Task: estimate the ML-r2SCAN+rVV10 result for the (01-12) surface plane of Sn (tin) (space group #166).
Answer: workfunction 4.25 eV

Q: What does ML-r2SCAN+rVV10 give for non-crystalline Hf11.9Nb11.3Te8.2O68.6 (remark: a learned potential made the glass)?
A: The formation energy is -2.75 eV/atom.

Task: estimate the ML-DFT (r2SCAN) result for amorphous SiO2/HfO2 with an oxide layer of 50% Li and 50% P (remark: a learned potential made the glass; this method failed a lab check; the HfO2 is largely crystalline).
Answer: Vth shift -0.735 V

Q: What does ML-DFT (r2SCAN) give for the (001) surface plane of Al3Mg3N5 (space group #2)?
A: The E_vac − E_VBM is 4.05 eV.